Estimated by a model fitted to DFT

zirconium digermanide (010)/hexagonal molybdenum disulfide (0001) was studied in surrogate r2SCAN+rVV10 (remark: this method failed a lab check: work of separation), where its work of separation equals 1 J/m².

Within surrogate r2SCAN+rVV10, hafnium tritelluride (001)/LaPd3(100) is found to have a work of separation of 1.6 J/m².

divanadium carbide (010)/erbium oxyselenide (0001) was studied in surrogate r2SCAN+rVV10 (remark: this method failed a lab check: work of separation), where its work of separation equals 2.4 J/m².

Within surrogate r2SCAN+rVV10, Pmc21 InGaN2(010) [wurtzite (10-10)] on P-3m1 Rb2PtC2(10-10) is found to have a work of separation of 0.9 J/m².

barium aluminate (10-10)/boron suboxide (0001) was studied in surrogate r2SCAN+rVV10, where its work of separation equals 2 J/m².

Within surrogate r2SCAN+rVV10, rhombohedral gallium oxide (0001)/barium hydride (100) is found to have a work of separation of 1.7 J/m².

tin niobate (100)/molybdenum diselenide (0001) was studied in surrogate r2SCAN+rVV10, where its work of separation equals 0.2 J/m².

Within surrogate r2SCAN+rVV10, indium antimonide (111)A/gallium phosphate (0001) is found to have a work of separation of 1.5 J/m².

Within surrogate r2SCAN+rVV10, Al6Ge5(10-11)/magnesium niobate (100) is found to have a work of separation of 1.5 J/m².

Within surrogate r2SCAN+rVV10, Y2BiO2(001)/strontium metaantimonate (10-12) (remark: this method failed a lab check: work of separation) is found to have a work of separation of 3.4 J/m².

Within surrogate r2SCAN+rVV10, vanadium(110)/Mg2NF(101) (remark: this method failed a lab check: work of separation) is found to have a work of separation of 1.7 J/m².

Within surrogate r2SCAN+rVV10, Gd2BiO2(103)/titanium hydride (101) is found to have a work of separation of 1.1 J/m².

potassium hexachlorostannate (110)/Sr4As2O(001) was studied in surrogate r2SCAN+rVV10, where its work of separation equals 0.6 J/m².

Within surrogate r2SCAN+rVV10, Fd-3m LuRh2(110) on P42/mnm V8N(110) is found to have a work of separation of 5.1 J/m².

tantalum oxynitride (100)/BaMg2P2(0001) was studied in surrogate r2SCAN+rVV10, where its work of separation equals 1 J/m².

Pnma CaZrO3(100) on P-3m1 SnSe2(0001) was studied in surrogate r2SCAN+rVV10, where its work of separation equals 0.5 J/m².